# Values estimated by a neural network for known or invented materials

We ran ML-r2SCAN meta-GGA on NiPd4Zn2 (I4/mmm) and found that its −ε1/ε2 at 633 nm is 0.45.